glassy In2O3–MgO–ZnO (44.9 mol% In2O3, 31.9 mol% MgO, 23.2 mol% ZnO) was studied in ML-DFT-r2SCAN (remark: a learned potential made the glass), where its static dielectric constant equals 14.4.

SrHPSe3·H2Se in P2_1/c, no. 14 was studied in ML-r2SCAN+rVV10, where its hole effective mass equals 1.86 m_0.

Within ML-DFT-PBEsol, intermetallic ZrCu4Cd in F-43m, no. 216 is found to have an electrical resistivity at 300 K of 34.4 micro-ohm cm.

Within ML-DFT-r2SCAN, Ti3Cr2In2 in I4/mmm is found to have a formation energy per atom of -0.09 eV atom⁻¹.